Predictions of a model fitted to DFT for possibly hypothetical materials

Task: estimate the ML-r²SCAN result for V11NbAs4C8 (space group P2).
Answer: Drude plasma frequency calculated with r2SCAN 2.5 eV

Task: estimate the ML-HSE result for a (10-14)-oriented Cu3Na2RbP2 surface (space group R-3m) (from the bulk band edges).
Answer: ionisation energy 3.4 eV

Q: What does ML-r²SCANh give for Ni6Cs9Fr3As4P8 (space group P-1)?
A: The estimated electronic band gap is 1.4 eV.

Q: What does ML-r²SCAN with HSE06 band edges give for a C-on-N substitution in Nb2CaN4 (space group Cmcm) (at the chemical potential limit most favorable to the defect) (remark: further charges may be stable)?
A: The formation energy with the Fermi level at midgap is 1.9 eV.

Q: What does ML-r²SCAN+rVV10 give for P42/mnm MgF2(101) on R-3m Sb2Te3(0001) (remark: this method failed a lab check)?
A: The work of separation is 0.2 J/m^2.

Task: estimate the ML-r²SCAN+rVV10 result for C4H5ClBr2O4 (space group P2_1/c).
Answer: hole effective mass 7 m_e

Q: What does ML-r²SCAN+U give for MnTlPO3F3 (space group P-3)?
A: The hole effective mass is 4 m_e.

Q: What does ML-r²SCAN+rVV10, quasi-harmonic to first order give for Ag6LuO8Cl (space group Fm-3m)?
A: The α_V/3 at room temperature (r2SCAN) is 10 ppm/°C.

Task: estimate the ML-r²SCAN+rVV10 result for the (110) surface of RbCuAl(PO4)2 (space group P21/c).
Answer: surface energy per unit area 0.7 J/m^2

Q: What does ML-r²SCAN with HSE06 band edges give for the ZnO(0001)–HfMo2 interface (remark: this method failed a lab check)?
A: The electron barrier height is -0.3 eV.

Q: What does ML-HSE give for a Ni-on-Cu substitution in CuBiO2 (space group P2_1/m) (remark: further charges may be stable)?
A: The ε(+1/0) − E_v is 0.9 eV.

Q: What does ML-r²SCAN+rVV10 give for Rb2NpUTe4 (space group P2/m)?
A: The m_e* is 0.5 m_e.